Surrogate-model predictions

## InGaZnO4 [P2/m], B at a site normally held by Ga and Lu occupying one In site side by side, an ordered alloy
ML-HSE06 results
Fermi-level-dependent binding energy at mid-gap: 0.12 eV

## 4H-SiC, single O interstitial directly beside the Li_i defect
ML-HSE06 results
defect-pair binding energy for Li_i(+1) + O_i(-2) → Li_i–O_i(-1): 1.77 eV

## beta-Si3N4, complex of an O atom occupying a N site and P replacing a N atom
estimated HSE06 results
binding energy for E_F pinned at the valence band's top: -0.83 eV

## hexagonal La2O3, nearest-neighbor pair of P replacing a La atom and substitutional Cu on the La sublattice
ML-estimated HSE06 results
binding energy (positive if they attract) (Cu_La(+1) + P_La(+2) → Cu_La–P_La(+3)): 0.59 eV